Estimates for ideal, clean interfaces

compound  method  work of separation [J/m²]
I-4 ZnAl2Se4(100) on I41/amd TiO2(112)  estimated r2SCAN+rVV10  0.72
Y₃TaO₇(110) [C222₁] on top of MnTe(0001) [P6₃/mmc]  estimated r2SCAN+rVV10  0.8